Surrogate-model predictions

1. Pm-3m HoRh(111) on Pm-3m YPd3(111): ML-r²SCAN+rVV10 work of separation W<sub>sep</sub> 3.1 J m⁻²
2. GeSe(001) [Pnma] on top of CdTe(110) [F-43m]: ML-r²SCAN+rVV10 work of separation W<sub>sep</sub> 0.2 J m⁻²
3. VRh<sub>3</sub>(110) [Pm-3m] on top of TiH<sub>2</sub>(112) [I4/mmm]: ML-r²SCAN+rVV10 work of separation W<sub>sep</sub> 3.4 J m⁻²
4. Ta<sub>2</sub>C(0001) [P-3m1] on top of Cs<sub>2</sub>GeF<sub>6</sub>(111) [Fm-3m]: ML-r²SCAN+rVV10 (remark: this method failed a lab check: work of separation) work of separation W<sub>sep</sub> 0.5 J m⁻²
5. TaN(100) [Fm-3m] on top of ThS<sub>2</sub>(100) [Pnma]: ML-r²SCAN+rVV10 (remark: this method failed a lab check: work of separation) work of separation W<sub>sep</sub> 1.4 J m⁻²
6. Pa(110) [I4/mmm] on top of RbAgO(110) [I4/mmm]: ML-r²SCAN+rVV10 (remark: this method failed a lab check: work of separation) work of separation W<sub>sep</sub> 3.6 J m⁻²
7. Fd-3m LaNi2(100) on Pm-3m LaSn3(100): ML-r²SCAN+rVV10 work of separation W<sub>sep</sub> 2.4 J m⁻²
8. Re(10-10) [P6<sub>3</sub>/mmc] on top of ZnO(11-20) [P6<sub>3</sub>mc]: ML-r²SCAN+rVV10 (remark: this method failed a lab check: work of separation) work of separation W<sub>sep</sub> 2.3 J m⁻²